These calculated values have been blurred a little, so none is exact.

The entry for SiC(10−10) (4H structure) with an Al(111) overlayer (remark: this method failed its lab check) records the approximate r2SCAN+rVV10 work of separation as 2.91 J/m².
Our approximate r2SCAN estimate of the segregation energy (from the interior of GaN) for arsenic occupying the nitrogen site at the boundary between the In<sub>0.25</sub>Ga<sub>0.75</sub>N layer and the underlying GaN(0001) (impurity sheet density 0.71×10¹⁴ cm⁻²) is -0.5 eV.
We report the approximate PBE0 transition level above valence band (+2/+1) for Cu at an interstitial site complexed with O-site S (Cu<sub>i</sub>–S<sub>O</sub>) in alpha-quartz silica (P3<sub>2</sub>21) (remark: S_O–Cu_i(+2) is lower with its parts further apart) as about 1.87 eV.
Turning to F at an interstitial site complexed with Au on a lattice site (F<sub>i</sub>–Au<sub>Si</sub>) in silicon, the approximate HSE06 binding energy (positive if they attract) (between neutral defects) amounts to about 1.83 eV.
We consider H at an interstitial site complexed with B-site C (H<sub>i</sub>–C<sub>B</sub>) in boron nitride (F-43m), for which the approximate HSE06 binding energy (positive if they attract) (Fermi level at the conduction band's bottom) is 2.16 eV.
Density functional theory with approximate HSE06 puts the partition energy (inside In0.25Ga0.75As less inside GaAs) for substitutional Sn on the Ga or In site at the In<sub>0.25</sub>Ga<sub>0.75</sub>As/GaAs(001) heterointerface (impurity sheet density 1.56×10¹⁴ cm⁻²) at about -0.25 eV.
The approximate HSE06 functional places the binding energy (positive if they attract) (Fermi level at mid-gap) for Ge-site Y complexed with Ge-site P (Y<sub>Ge</sub>–P<sub>Ge</sub>) in alpha-quartz germanium dioxide (remark: Y_Ge can rearrange into a lower defect) at about 1.32 eV.
If approximate r2SCAN+rVV10 with HSE06 band edges is used for FeNi<sub>3</sub>(110) on a MgO(100) substrate (remark: this method failed a lab check: a barrier's change between two metals on one substrate), the resulting hole barrier is about 3.64 eV.
The value we adopt for the approximate r2SCAN with HSE06 band edges hole barrier of the GaN(0001)–NiSi<sub>2</sub> interface (remark: this method failed its lab check) is about 2.84 eV.
